Machine-learning estimates, not calculations

tetragonal Hf3Ge2(100) on cubic Ar(100) by estimated r²SCAN+rVV10 (remark: this method failed a lab check: work of separation) => interface separation energy 0.2 J/m2
orthorhombic PdGe(101) on cubic Ir(110) by estimated r²SCAN+rVV10 => interface separation energy 4.01 J/m2
TiO2(100) (rutile structure)/Cu(001) interface by estimated r²SCAN+rVV10 (remark: this method failed a lab check: a work of adhesion's change between two substrates) => work of interfacial separation per unit area 0.92 J/m2
VB(101) (CrB structure)/Zn(0001) interface by estimated r²SCAN+rVV10 (remark: this method has passed no lab check, and failed one on pairs that react) => work of interfacial separation per unit area 2.81 J/m2
Cmcm TaB(001) on Fm-3m Yb(110) by estimated r²SCAN+rVV10 => interface separation energy 2.35 J/m2
tetragonal FePt(101) on trigonal PtS2(0001) by estimated r²SCAN+rVV10 (remark: this method failed a lab check: work of separation) => interface separation energy 1.52 J/m2
cubic NbRuSb(110) on rhombohedral Ba2BiSbO6(11-20) by estimated r²SCAN+rVV10 => interface separation energy 2.23 J/m2
Fm-3m NaCl(100) on F-43m ScNiSb(100) by estimated r²SCAN+rVV10 => interface separation energy 0.45 J/m2
C(0001) (graphite structure)/NiAl(110) interface by estimated r²SCAN+rVV10 (remark: this method failed its lab check) => work of interfacial separation per unit area 0.27 J/m2
cubic Ge(111) on trigonal Pd3P2S8(0001) by estimated r²SCAN+rVV10 => interface separation energy 0.39 J/m2
tetragonal FePt(101) on hexagonal LaSeF(0001) by estimated r²SCAN+rVV10 (remark: this method failed a lab check: work of separation) => interface separation energy 0.95 J/m2
trigonal SiO2(01-11) on orthorhombic BiTaO4(110) by estimated r²SCAN+rVV10 => interface separation energy 1.84 J/m2